compound	space group	system	theory	remark	result
Li2MgZnP2	I-42d	(110) surface	ML-r2SCAN meta-GGA	-	IP 4.37 eV
GdAuTe2	C2/m	-	ML-HSE06 hybrid DFT	-	predicted E_gap 0.92 eV
Sc2O2S	P63/mmc	Ag on S's site, in the growth that favours it most	ML-r2SCAN with HSE06 band edges	further charges may be stable	defect formation energy at mid-gap 2.63 eV
KSrAsO4	P61	-	ML-r2SCAN meta-GGA	-	predicted E_gap 4.67 eV